Approximate values: calculated results with some random noise added.

In this work, the energy change on moving the impurity from the main interface site to the Ga site in the bulk of GaAs for a substitutional Si impurity (Ga or In site) at the In$_{0.5}$Ga$_{0.5}$P/GaAs(001) interface (1.56×10¹⁴ atoms/cm²) at the approximate HSE06 level is about 0.13 eV.
At the approximate HSE06 level, the energy change on moving the impurity from the main interface site to a substitutional site in the germanium interior for tin occupying the germanium site at the interface of GaAs grown on (001)-oriented germanium (1.55×10¹⁴ atoms/cm²) is about 0.19 eV.
The approximate HSE06 functional places the energy change on moving the impurity from the main interface site to a substitutional site in the silicon interior for Se replacing Ge or Si at the interface between Ge and the Si(110) substrate (1.59×10¹⁴ atoms/cm²) at 0.2 eV.
System: a substitutional Mg impurity (Ga or In site) at the In$_{0.5}$Ga$_{0.5}$As/InP(001) interface (1.43×10¹⁴ atoms/cm²); functional: approximate r²SCAN; energy on the In site in the first atomic layer of InP relative to the main interface site: 0.0 eV.
Approximate r²SCAN puts the energy on the Si site in the first atomic layer of Si$_{0.75}$Ge$_{0.25}$ relative to the main interface site for Be in place of Ge or Si at the interface of Si0.75Ge0.25 on Si(001) (1.69×10¹⁴ per cm²) (remark: the alloy is an ordered stand-in) at about 0.08 eV.
For sulfur occupying the silicon site at the interface of GaP grown on (001)-oriented silicon (1.69×10¹⁴ atoms/cm²), the approximate HSE06 energy change on moving the impurity from the main interface site to a substitutional site in the silicon interior is 0.3 eV.
We report the approximate HSE06 energy on the As site in the first atomic layer of In$_{0.25}$Ga$_{0.75}$As relative to the main interface site for the Se-on-As substitutional defect at the interface of In$_{0.25}$Ga$_{0.75}$As on (001)-oriented GaAs (1.56×10¹⁴ atoms/cm²) as 0.01 eV.
In the approximate r²SCAN description of P replacing Ge or Si at the interface between Ge and the Si(110) substrate (1.59×10¹⁴ atoms/cm²), the ΔE vs. main interface site (Ge site, atomic layer 1 of Ge) is 0.1 eV.
System: a substitutional Sn impurity (Al or Ga site) at the Al$_{0.25}$Ga$_{0.75}$N/GaN(0001) interface (2.85×10¹⁴ atoms/cm²); functional: approximate HSE06; energy on the Ga site in the first atomic layer of GaN relative to the main interface site: about 0.04 eV.
We consider a substitutional Te impurity (As or P site) at the In$_{0.5}$Al$_{0.5}$As/InP(001) interface (1.43×10¹⁴ atoms/cm²), for which the approximate r²SCAN substitutional impurity energy on the phosphorus site in the sixth atomic plane of InP, referenced to the principal interface site is 0.0 eV.
For Cu_i at the In$_{0.5}$Ga$_{0.5}$P/GaAs(001) heterointerface (1.56×10¹⁴ atoms/cm²), the approximate HSE06 energy of an interstitial in GaAs away from the interface, relative to the main interface site is about 0.06 eV.
In the approximate HSE06 description of Sn in place of Ge or Si at the interface of Ge on Si0.25Ge0.75(001) (1.59×10¹⁴ per cm²) (remark: the alloy is an ordered stand-in), the energy change on moving the impurity from the main interface site to a substitutional site in the germanium interior is 0.0 eV.
